Machine-learning estimates for possibly hypothetical materials (not simulated directly)

ML-r2SCAN+rVV10 predicts that a (0001)-oriented rhombohedral CSe2Ta2 surface (R-3m, #166) has an electron work function of 5.16 eV.

ML-DFT-r2SCAN predicts that a (10-11)-oriented hexagonal Fe8Ni3Zr surface (P6_3/mmc, #194) has an electron work function of 4.13 eV.